GdAcO2S in P4mm was studied in ML-r²SCAN shifted to the HSE06 gap, where its refractive index at 589 nm (across c) equals 2.1. Within ML-r²SCAN+rVV10 shifted to the HSE06 gap, LiK5Sb2 in P63/mmc is found to have a refractive index at 589 nm (across c) of 3.0. Within ML-r²SCAN+rVV10 shifted to the HSE06 gap, RaMg2C2O6F2 in R-3m is found to have a refractive index at 589 nm (across c) of 1.7. OsCs2O2I4 in I4/mmm was studied in ML-r²SCAN+rVV10 shifted to the HSE06 gap, where its refractive index at 589 nm (across c) equals 2.2. Within ML-r²SCAN shifted to the HSE06 gap, Rb2Y3BO4N2 in P63/mmc is found to have a refractive index at 589 nm (across c) of 2.0. Within ML-r²SCAN+U shifted to the HSE06 gap, Mn2Fe3PuP6O24 in R3 is found to have a refractive index at 589 nm (across c) of 1.9. K2CdH2F2 in I4/mmm was studied in ML-r²SCAN shifted to the HSE06 gap, where its refractive index at 589 nm (across c) equals 1.6. Within ML-r²SCAN shifted to the HSE06 gap, CoYbBa3O6 in R-3c is found to have a refractive index at 589 nm (across c) of 2.0. Pb3Mg3TeO14P2 in P321 was studied in ML-r²SCAN shifted to the HSE06 gap, where its refractive index at 589 nm (across c) equals 1.9. Within ML-r²SCAN+rVV10 shifted to the HSE06 gap, RhSeCl in P3m1 is found to have a refractive index at 589 nm (across c) of 3.6. Sr2RbCsAs2 in P3m1 was studied in ML-r²SCAN shifted to the HSE06 gap+SOC, where its refractive index at 589 nm (across c) equals 3.0. Within ML-r²SCAN+U shifted to the HSE06 gap, UCs2I2Cl4 in I4/mmm is found to have a refractive index at 589 nm (across c) of 1.8. Within ML-r²SCAN+rVV10 shifted to the HSE06 gap, NiCs4As2 in R-3m is found to have a refractive index at 589 nm (across c) of 2.9. BiAg2CsCl6 in R3 was studied in ML-r²SCAN shifted to the HSE06 gap+SOC, where its refractive index at 589 nm (across c) equals 2.1. CaSe in I4/m was studied in ML-r²SCAN+rVV10 shifted to the HSE06 gap, where its refractive index at 589 nm (across c) equals 2.2. Within ML-r²SCAN+U+rVV10 shifted to the HSE06 gap, IrCs2Cl5 in I4mm is found to have a refractive index at 589 nm (across c) of 1.9.